Machine-learning estimates for known or invented materials:

We ran ML-r2SCAN on Zr0.57Ni0.31W0.12 metallic glass (remark: a learned potential made the glass) and found that its energy of formation is -0.08 eV per atom.

We ran ML-r2SCAN+rVV10 on a-Ga0.1Ge0.2Te0.33Se0.37 (remark: a learned potential made the glass) and found that its energy of formation is -0.17 eV per atom.

We ran ML-r2SCAN+rVV10 on amorphous Hf74Ta17Zr9 oxide (remark: a learned potential made the glass) and found that its energy of formation is -3.60 eV per atom.

When Co0.63Ta0.13La0.07B0.17 metallic glass is calculated with ML-r2SCAN (remark: a learned potential made the glass), the energy of formation is 0.00 eV per atom.